Compound  Symmetry  Functional  Electronic dielectric constant
RaGeSe2  Pmc21  ML-hybrid DFT (HSE06)  7.5